bilayer GeCu2Se4 by ML-r2SCAN+rVV10 (remark: this method failed a lab check) => work of adhesion (Wad) 0.339 J/m2
2L-InGeTe by ML-r2SCAN+rVV10 (remark: this method failed a lab check) => work of adhesion (Wad) 0.253 J/m2
2L-Mg2Tl2Se5 by ML-r2SCAN+rVV10 (remark: this method failed a lab check) => work of adhesion (Wad) 0.284 J/m2
2L-CoI3 by ML-r2SCAN+rVV10 (remark: this method failed a lab check) => work of adhesion (Wad) 0.242 J/m2
2L-SbPO3 by ML-r2SCAN+rVV10 (remark: this method failed a lab check) => work of adhesion (Wad) 0.316 J/m2
2L-ZrTeS4 by ML-r2SCAN+rVV10 (remark: this method failed a lab check) => work of adhesion (Wad) 0.254 J/m2
2L-HgCaAsBr by ML-r2SCAN+rVV10 (remark: this method failed a lab check) => work of adhesion (Wad) 0.306 J/m2
2L-HfVS4 by ML-r2SCAN+rVV10 (remark: this method failed a lab check) => work of adhesion (Wad) 0.314 J/m2
2L-HgAlCl4 by ML-r2SCAN+rVV10 (remark: this method failed a lab check) => work of adhesion (Wad) 0.189 J/m2
2L-CoPS3 by ML-r2SCAN+rVV10 (remark: this method failed a lab check) => work of adhesion (Wad) 0.294 J/m2
bilayer Fe2Se5 by ML-r2SCAN+rVV10 (remark: this method failed a lab check) => work of adhesion (Wad) 0.417 J/m2
2L-CuCl(OH) by ML-r2SCAN+rVV10 (remark: this method failed a lab check) => work of adhesion (Wad) 0.449 J/m2
2L-CuTlP2Se6 by ML-r2SCAN+rVV10 (remark: this method failed a lab check) => work of adhesion (Wad) 0.276 J/m2
2L-PtTiSe4 by ML-r2SCAN+rVV10 (remark: this method failed a lab check) => work of adhesion (Wad) 0.339 J/m2
2L-Sb2AsSe2 by ML-r2SCAN+rVV10 (remark: this method failed a lab check) => work of adhesion (Wad) 0.374 J/m2
bilayer TaTe2 by ML-r2SCAN+rVV10 (remark: this method failed a lab check) => work of adhesion (Wad) 0.413 J/m2
2L-TcBr3 by ML-r2SCAN+rVV10 (remark: this method failed a lab check) => work of adhesion (Wad) 0.226 J/m2
2L-TaCoTe3 by ML-r2SCAN+rVV10 (remark: this method failed a lab check) => work of adhesion (Wad) 0.339 J/m2
2L-SnO2 by ML-r2SCAN+rVV10 (remark: this method failed a lab check) => work of adhesion (Wad) 0.380 J/m2
2L-AuI by ML-r2SCAN+rVV10 (remark: this method failed a lab check) => work of adhesion (Wad) 0.262 J/m2
2L-TiOF by ML-r2SCAN+rVV10 (remark: this method failed a lab check) => work of adhesion (Wad) 0.388 J/m2
2L-LaCl3 by ML-r2SCAN+rVV10 (remark: this method failed a lab check) => work of adhesion (Wad) 0.312 J/m2
bilayer NiV4N2H8O4 by ML-r2SCAN+rVV10 (remark: this method failed a lab check) => work of adhesion (Wad) 0.559 J/m2
2L-TiBr by ML-r2SCAN+rVV10 (remark: this method failed a lab check) => work of adhesion (Wad) 0.251 J/m2